Rough figures, taken from calculations and perturbed at random

Crystal, Symmetry, System, Functional, Remark, Result
diamond cubic Si, Fd-3m, Al substituting for Si immediately neighbouring substitutional Ge on the Si site, approximate HSE06, -, binding energy for E_F pinned at the valence band's top 0.11 eV
baddeleyite-type HfO2, -, In_Hf-La_Hf complex, approximate HSE06, the host may rearrange around In_Hf–La_Hf(+2); the host may rearrange around In_Hf(+1); the host may rearrange around La_Hf(+2), complex binding energy with E_F at the host's own trapped hole's level 1.06 eV
wurtzite ZnO, -, single Cl atom replacing O immediately neighbouring the In_Zn substitutional defect, approximate HSE06, -, binding energy of the complex formed via Cl_O(+1) + In_Zn(+1) → Cl_O–In_Zn(+2) -0.39 eV
"Hf0.5Zr0.5O2 in hafnia's polar orthorhombic form, with Hf and Zr in alternate (001) planes", -, nearest-neighbour configuration of the O_i defect and a single W atom replacing Hf, approximate HSE06, W_Hf–O_i(-6) may not be converged; some electrons of W_Hf–O_i(-6) may be the host's own; some electrons of W_Hf(-4) may be the host's own, association energy for W_Hf(-4) + O_i(-2) → W_Hf–O_i(-6) 0.6 eV
zinc-blende GaAs, -, Si occupying one Ga site in the first coordination shell of one S atom in place of a host As atom, approximate HSE06, -, binding energy for S_As(+1) + Si_Ga(+1) → S_As–Si_Ga(+2) -0.87 eV
4H-silicon carbide, -, defect pair of a vanadium-for-silicon substitution and a phosphorus-for-carbon substitution, approximate HSE06, -, E_bind (positive = bound) for P_{C}[+1] + vanadium_{Si}[0] → (P_{C}-vanadium_{Si})[+1] 0.16 eV
α-Al2O3, -, Cl on the O sublattice with a single Si atom replacing Al as its nearest neighbour, approximate HSE06, -, binding energy when E_F lies at mid-gap -0.28 eV
wurtzite GaN, -, complex of one H atom in an interstitial position and the Sc-on-Ga substitution at nearest-neighbour separation, approximate HSE06, -, association energy for Sc_Ga(0) + H_i(+1) → Sc_Ga–H_i(+1) 0.36 eV